Estimates for ideal, clean interfaces

I-42d AgGaS2(110) on I-42m Cu2HgGeS4(110) by surrogate r2SCAN+rVV10 → work per unit area to separate the interface into two free surfaces 0.9 J m⁻²
CrO$_2$(101) grown on PdSi(101) by surrogate r2SCAN+rVV10 → work per unit area to separate the interface into two free surfaces 1.8 J m⁻²
Ca$_2$Nb$_2$O$_7$(110) grown on GaSb(110) by surrogate r2SCAN+rVV10 → work per unit area to separate the interface into two free surfaces 0.4 J m⁻²
film of Au(111) on CaMoO$_4$(112) by surrogate r2SCAN+rVV10 (remark: this method failed a lab check: a work of adhesion's change between two substrates) → reversible work per unit area to separate the interface into two free surfaces 0.4 J m⁻²
Nb$_4$N$_5$(100) grown on 1T'-MoTe$_2$(001) by surrogate r2SCAN+rVV10 → work per unit area to separate the interface into two free surfaces 0.9 J m⁻²
Zr$_2$Ni(101) grown on CdO(100) by surrogate r2SCAN+rVV10 (remark: this method failed a lab check: work of separation) → work per unit area to separate the interface into two free surfaces 3.3 J m⁻²
TiGe$_2$(111) grown on BaAgSb(10-10) by surrogate r2SCAN+rVV10 (remark: this method failed a lab check: work of separation) → work per unit area to separate the interface into two free surfaces 1.1 J m⁻²
ZnPtF$_6$(01-12) grown on BiO$_2$(11-1) by surrogate r2SCAN+rVV10 → work per unit area to separate the interface into two free surfaces 0.2 J m⁻²
AlTaO$_4$(001) grown on hexagonal BN(0001) by surrogate r2SCAN+rVV10 → work per unit area to separate the interface into two free surfaces 0.4 J m⁻²
Mo$_3$Ge(100) grown on BeS(100) by surrogate r2SCAN+rVV10 (remark: this method failed a lab check: work of separation) → work per unit area to separate the interface into two free surfaces 2.4 J m⁻²
MgAg(111) grown on RbLuS$_2$(0001) by surrogate r2SCAN+rVV10 (remark: this method failed a lab check: work of separation) → work per unit area to separate the interface into two free surfaces 0.3 J m⁻²
Cu$_2$MgSiS$_4$(010) grown on MgCl$_2$(0001) by surrogate r2SCAN+rVV10 → work per unit area to separate the interface into two free surfaces 0.2 J m⁻²
Im-3m W(110) on P4/nmm WO3(001) by surrogate r2SCAN+rVV10 (remark: this method failed a lab check: work of separation) → work per unit area to separate the interface into two free surfaces 1.5 J m⁻²
Fm-3m TaC(100) on P63/mmc Ru(10-10) by surrogate r2SCAN+rVV10 → work per unit area to separate the interface into two free surfaces 3.5 J m⁻²
Fm-3m GeTe(111) on P4/nmm LaOF(101) by surrogate r2SCAN+rVV10 → work per unit area to separate the interface into two free surfaces 0.5 J m⁻²
Ni(111) grown on Hf(10-11) by surrogate r2SCAN+rVV10 → work per unit area to separate the interface into two free surfaces 4.7 J m⁻²